Surrogate-model predictions

| compound | space group | system | functional | remark | result |
|---|---|---|---|---|---|
| HfZrO4 | Pc | B on Zr's site next to Fe on Zr's site, an ordered alloy | estimated HSE06 | - | binding energy (positive if they attract) (B_Zr(0) + Fe_Zr(+1) → B_Zr–Fe_Zr(+1)) 0.6 eV |
| 4H-SiC | P63mc | Bi on C's site next to interstitial N | ML-HSE06 | - | binding energy (positive if they attract) (Fermi level at the valence band's top) -0.55 eV |
| cuprite dicopper oxide | - | C_Cu-Ni_i complex | surrogate HSE06 | - | binding energy (positive if they attract) (C_Cu(-1) + Ni_i(0) → C_Cu–Ni_i(-1)) 1.41 eV |
| corundum (aluminium oxide) | - | Ca_Al-Fe_i complex | surrogate HSE06 | - | binding energy (positive if they attract) (Ca_Al(-1) + Fe_i(+3) → Ca_Al–Fe_i(+2)) 1.74 eV |
| cadmium telluride | - | phosphorus diffusing interstitially, singly negative | ML-estimated HSE06 | - | migration barrier 0.76 eV |
| monoclinic hafnium dioxide | P21/c | Sn_Hf-H_i complex | ML-predicted HSE06 | - | binding energy (positive if they attract) (between neutral defects) 1.13 eV |
| sinoite (disilicon dinitride oxide) | - | C_N-Ti_Si complex | ML-estimated HSE06 | shallow levels aren't counted | transition level above valence band (0/-1) 2.36 eV |
| metallic rhodium | - | hydrogen–vacancy pair moving on the rhodium sublattice | surrogate r2SCAN | - | migration barrier 0.97 eV |